Task: estimate the ML-r2SCAN+rVV10 result for yttrium orthovanadate (110)/rhombohedral copper aluminum oxide (011̄2) (remark: this method failed a lab check).
Answer: ideal work of separation (W_sep) 1.03 J m⁻²

Task: estimate the ML-r2SCAN+rVV10 result for yttrium nitride (100)/copper(111), coincidence cell 2 (remark: this method failed a lab check).
Answer: ideal work of separation (W_sep) 1.69 J m⁻²